Properties predicted by machine learning (not simulated directly):

[ML-r²SCAN+rVV10] Fr2Se2Sr in R-3m: effective mass (holes) = 1.3 mₑ
[an ML model of the study of adsorption in HSE06 (starting from r²SCAN's structures)] BiInO3 in R-3c, (11-26) surface: hybrid-DFT (HSE06) adsorption energy for *H = -0.1 eV
[ML-r²SCAN+rVV10 with HSE06 band edges] Cu(100) on Ag3PS4(110) (remark: this method failed a lab check): Schottky barrier height for electrons = 1.1 eV
[ML-r²SCAN+rVV10] rhombohedral Al2O3(01-12) covered by RbSmO2(0001) (remark: this method failed a lab check): interface separation energy = 0.2 J m-2
[ML-RPBE] ErPtSn in P-62m, (11-21)-oriented surface: adsorption energy of atomic hydrogen at the GGA-RPBE level = -0.4 eV
[ML-r²SCAN] CaCu2Se4Sn in I-4: compression modulus = 50 GPa
[ML-r²SCAN] C3O9Sc2 in I213: me* = 11 mₑ
[ML-r²SCAN] Au6Ra2Th in P6/mmm, (11-21)-oriented surface: surface energy σ = 0.7 J m-2
[ML-r²SCAN] KMg2S8VZr2 in Cm: me* = 3 mₑ
[ML-r²SCAN+rVV10] MnSb10Te7 in P4/mmm: compression modulus = 44 GPa
[ML-r²SCAN+rVV10 on a learned potential's paths] ZnSn2Hg2S7 in P2/m, S migration by the interstitial mechanism, path: the easiest: activation barrier for hopping = 0.7 eV
[ML-r²SCAN+rVV10 with HSE06 band edges] ZrSe3 monolayer/Al(111) (remark: this method failed a lab check): Schottky barrier height for electrons = 0.3 eV